Estimates, from a fitted model

# ML-estimated Debye θ [K]
Eu3Cu4C4 = 280
F2 (P63/mmc, #194) = 160
LaAl2Ir3 (P6/mmm, #191) = 350
LaAg0.008Cu0.392Te2 = 210
K0.015Li0.285NbS2 = 310
EuPdSn3 = 190
Tb1.4Gd0.6O3 (C2/m, #12) = 380
Ta1.03Se1.9S0.1 = 200
Se2CaB2 = 330
LiCo6 = 430
LuCo2B2C = 420
SmYTe3 = 200
Dy2ZnTe2S2O14 = 310
HfCu2 = 280
Te0.98Se0.02 = 150
Ru7Se6 = 310
LuAl2Co5 = 390
Ni0.765Co0.085V2Se4 = 270
Sr2TiSe2S2 = 250
Sn4.99Pd1.91Au1.24Cu1.86 = 220
MgZr3Ir7 = 300
LuCoN2 = 410
Co0.17Ni0.68V2Se4 = 270
CrTePd2 = 170
GeB2Mo5 = 480
Sb2Rh1.4Pd2.1S2 = 220
Li0.88P3O1.2N2.8 = 560
CaMg(GeO3)2 = 520
Te0.95Hf0.05 = 160
Fe3CoTe4 = 200
Y0.71Er0.29Fe2 = 320
YSbZn = 300